Estimated by a model fitted to DFT

{"formula": "Al3Sc (111) coating on VC (001)", "xc": "ML-r2SCAN+rVV10", "remark": "this method has passed no lab check, and failed one on pairs that react", "work of separation (WoS) [J m⁻²]": 2.25}
{"formula": "I4/mmm K2MgH4(001) on Fm-3m PbTe(100)", "xc": "ML-r2SCAN+rVV10", "work of interfacial separation [J m⁻²]": 0.26}